Formula; Space group; Method; Result
TmMn2N4; Cmcm; ML-r2SCAN, quasi-harmonic to first order; r²SCAN orientation-averaged coefficient of linear thermal expansion at 300 K 9.2 10⁻⁶/K
CaPt4In; F-43m; ML-r2SCAN, quasi-harmonic to first order; r²SCAN orientation-averaged coefficient of linear thermal expansion at 300 K 12.8 10⁻⁶/K
Te6MoP2W3; P6222; ML-r²SCAN; direction-averaged coefficient of linear thermal expansion (CLTE) at 300 K 8.1 10⁻⁶/K
K4Li2Ga6H18O21; I-4; ML-r2SCAN, quasi-harmonic to first order; r²SCAN orientation-averaged coefficient of linear thermal expansion at 300 K 19.6 10⁻⁶/K